# Output of a DFT surrogate for materials that may not exist

Task: estimate the ML-HSE06+SOC result for the InAlSb (In content 18.75%)/GaAsSb (Sb content 93.75%) heterojunction, coherently strained to (001)-oriented InAs (remark: this method failed a lab check).
Answer: conduction band offset E$_c$(second layer) − E$_c$(first layer) -0.47 eV

Q: What does ML-r2SCAN meta-GGA give for a Sr$_3$Nb/HfO$_2$ gate stack (remark: a learned potential made the glass)?
A: The work of adhesion W$_{ad}$ for rigid separation is 2.69 J/m2.

Q: What does ML-r2SCAN+rVV10 with HSE06 band edges give for SrCl$_2$(110) on BaTi$_2$O$_5$(10$\bar{1}$)?
A: The valence band offset E$_v$(film) − E$_v$(substrate) is -0.66 eV.

Q: What does ML-r2SCAN meta-GGA give for a dilute solid solution of arsenic in Ag in No. 225?
A: The solution energy relative to the elemental solute is 0.39 eV.

Task: estimate the ML model of a dielectric-dependent hybrid+SOC result for the Ba$_{0.5}$Pb$_{0.5}$Ti$_{0.75}$Ge$_{0.25}$O$_3$/NaSbO$_3$ heterojunction, coherently strained to (001)-oriented AgSbO$_3$ (remark: this method failed a lab check).
Answer: conduction band offset E$_c$(second layer) − E$_c$(first layer) -0.98 eV

Task: estimate the ML-HSE06+SOC result for the InAlP (In content 87.5%)/In$_{0.0625}$Al$_{0.25}$Ga$_{0.6875}$Sb heterojunction, coherently strained to (001)-oriented InP (remark: this method failed a lab check).
Answer: conduction band offset E$_c$(second layer) − E$_c$(first layer) 0.42 eV

Q: What does ML-r2SCAN meta-GGA give for Zr$_4$Ni$_3$Sb$_5$ in No. 115?
A: The unscreened plasma frequency is 2.86 eV.

Q: What does ML-r2SCAN+rVV10 with HSE06 band edges give for BaWO$_4$(001) on BP(111)A, lattice match 2?
A: The valence band offset E$_v$(film) − E$_v$(substrate) is -4.12 eV.

Task: estimate the ML model of the study of a defect (r2SCAN, against HSE06's band edges) result for a Cu vacancy in Li$_4$Cu$_2$BiAsS$_8$ in No. 81 (remark: further charges may be stable).
Answer: E$_{form}$ (mid-gap Fermi level, growth conditions favoring the defect) 0.50 eV

Q: What does ML-r2SCAN+rVV10 give for Si–Al–O–N glass (35.4 at.% Si, 5.8 at.% Al, 17.7 at.% O and 41.2 at.% N) (remark: a learned potential made the glass)?
A: The mass density is 2.93 g cm⁻³.

Q: What does ML-r2SCAN meta-GGA give for Rh$_2$Zr in No. 87?
A: The ρ(300 K) is 32.0 μΩ cm.

Q: What does ML-r2SCAN meta-GGA give for Cu$_3$NiSnGe$_3$S$_8$ in No. 26?
A: The bulk modulus B$_0$ is 69 GPa.

Q: What does ML-DD-RSH-CAM give for interstitial Ti in CaTiO$_3$ in No. 148 (remark: further charges may be stable)?
A: The (1+/0) thermodynamic transition level above the valence band edge is 5.68 eV.

Q: What does ML-r2SCAN meta-GGA give for the (10$\bar{1}$1) surface plane of Pd$_2$CuSn$_4$ in No. 166?
A: The work function φ is 4.41 eV.

Task: estimate the ML-r2SCAN+rVV10 result for ZrGeF$_8$ in No. 51.
Answer: formation energy per atom -3.31 eV per atom

Task: estimate the ML-r2SCAN with HSE06 band edges result for interstitial H in KS2O3 in Cc (remark: further charges may be stable).
Answer: (0/1−) thermodynamic transition level above the valence band edge 2.63 eV

Q: What does ML-r2SCAN+U give for BaCa$_3$Mn$_4$O$_{12}$ in No. 229 (remark: without LO-TO splitting)?
A: The ω$_{max}$(Γ) is 742 cm-1.

Q: What does ML-HSE06 hybrid DFT give for CuB4O7 in Cmcm?
A: The optical dielectric constant is 3.24.

Task: estimate the ML-r2SCAN with hybrid band edges result for a Zr$_{0.6}$La$_{0.4}$O$_{1.8}$/4H-SiC stack (remark: a learned potential made the glass; this method failed a lab check).
Answer: ΔE$_c$ (insulator relative to the semiconductor) 0.34 eV

Q: What does ML-r2SCAN+rVV10 give for amorphous La62Pb38 oxide (remark: a learned potential made the glass)?
A: The E is 49.8 GPa.

Task: estimate the ML-HSE06 hybrid DFT result for NdAl(BO3)2 in R-3.
Answer: optical dielectric constant 3.18

Task: estimate the ML-r2SCAN+rVV10 result for LaZn$_5$(11$\bar{2}$1) with an Ir(111) overlayer (remark: this method failed a lab check).
Answer: work of separation (WoS) 4.08 J/m2

Task: estimate the ML-r2SCAN meta-GGA result for Hf$_3$Ti$_3$In$_4$O$_{18}$ in No. 5 (remark: without LO-TO splitting).
Answer: ω$_{max}$(Γ) 777 cm-1

Task: estimate the ML-r2SCAN meta-GGA result for the (211) surface plane of ZrNi in No. 221.
Answer: surface energy per unit area 1.79 J/m2